Predictions of a model fitted to DFT (not first-principles results):

an ML model of a dielectric-dependent hybrid + spin-orbit coupling run on β-Al0.25Sc1.75O3/β-In0.25Ga1.75O3 heterostructure, coherently strained to (−201)-oriented β-Al0.5Ga1.5O3 (remark: this method failed a lab check) finished: conduction band discontinuity ΔE_c (positive if higher in β-In0.25Ga1.75O3) = -1.49 eV
an ML model of a dielectric-dependent hybrid + spin-orbit coupling run on β-AlIn0.5Ga0.5O3/β-In0.25Ga1.75O3 heterostructure, coherently strained to (010)-oriented β-AlGaO3 (remark: this method failed a lab check) finished: conduction band discontinuity ΔE_c (positive if higher in β-In0.25Ga1.75O3) = -0.23 eV
an ML model of a dielectric-dependent hybrid + spin-orbit coupling run on β-Al1.25In0.5Ga0.25O3/β-Al0.75In0.25GaO3 heterostructure, coherently strained to (−201)-oriented β-Al0.75In0.25GaO3 (remark: this method failed a lab check) finished: conduction band discontinuity ΔE_c (positive if higher in β-Al0.75In0.25GaO3) = -0.12 eV
an ML model of a dielectric-dependent hybrid + spin-orbit coupling run on KTa0.5Nb0.5O3/Ba0.5Ca0.5SnO3 heterostructure, coherently strained to (001)-oriented PbTiO3 (remark: this method failed a lab check) finished: conduction band discontinuity ΔE_c (positive if higher in Ba0.5Ca0.5SnO3) = 0.51 eV